Q: What does ML-r²SCAN+rVV10 give for LiErSe2 (space group R-3m)?
A: The hole mass is 0.74 m_e.

Task: estimate the ML-r²SCAN on a learned potential's paths result for migration of the lead vacancy in PZT 25/75 (space group I4mm) (ion charge: 2, path: the easiest).
Answer: migration barrier 2.84 eV

Task: estimate the ML-HSE06 result for Ba vacancy in BaCr2Te4 (space group P21) (remark: further charges may be stable).
Answer: transition level above valence band (0/-1) 0.06 eV

Q: What does ML-HSE06 + spin-orbit coupling give for Al0.25Ga0.75As0.875Sb0.125/GaAs on In0.75Al0.25As(001) (remark: this method failed a lab check)?
A: The hole barrier from the first layer into the second is -0.05 eV.

Task: estimate the ML-r²SCAN with HSE06 band edges result for a NbAu2/AlP(001) Schottky contact (remark: this method failed a lab check).
Answer: electron barrier 0.77 eV

Task: estimate the ML-r²SCAN+rVV10 result for monolayer SnSe2 on ZrN(100).
Answer: unrelaxed work of separation 2.42 J/m²

Task: estimate the ML model of the study of a defect (r²SCAN, against HSE06's band edges) result for cobalt at the copper position in SnAlCuLiRbS5 (space group P222_1) (remark: further charges may be stable).
Answer: defect's formation energy in mid-gap, under the growth that favours it 0.43 eV

Task: estimate the ML model of an optimally tuned hybrid with spin-orbit coupling result for Bi4Cu2Cd2TiO12 (space group P-1).
Answer: predicted band gap 3.09 eV

Q: What does an ML model of a learned potential give for amorphous Ti33Sc32Sr23Si12 oxide?
A: The density is 3.96 g/cm³.

Task: estimate the ML-r2SCAN result for Sm7NaO12 (space group I2_12_12_1).
Answer: mean electron mass 2.23 m_e

Task: estimate the ML-r²SCAN+rVV10 result for BaGeO7Te2 (space group P-1).
Answer: mean electron mass 1.63 m_e

Task: estimate the ML-r2SCAN result for a (001) slab of ZnV3B4 (space group Pmmm).
Answer: adsorption energy of S by r2SCAN -2.69 eV

Q: What does ML-HSE06 + spin-orbit coupling give for ZnxCd1−xSe (x = 0.25)/In0.1875Al0.8125As0.25Sb0.75 grown on In0.125Al0.875Sb(001) (remark: this method failed a lab check)?
A: The electron barrier from the first layer into the second is 1.04 eV.

Q: What does ML-r²SCAN+U and HSE06 give for iron(III) niobate (space group P2_12_12_1)?
A: The electronic permittivity is 5.66.

Task: estimate the ML-r2SCAN result for a neutral osmium-site vacancy in Os6Mo14Al15Nb18 (space group C2/m) (Os-rich chemical potentials).
Answer: defect formation energy 2.93 eV

Task: estimate the ML-r²SCAN+rVV10 result for amorphous In–Ge–Se (6 at.% In, 12 at.% Ge and 82 at.% Se) (remark: a learned potential made the glass).
Answer: Young's modulus 14.7 GPa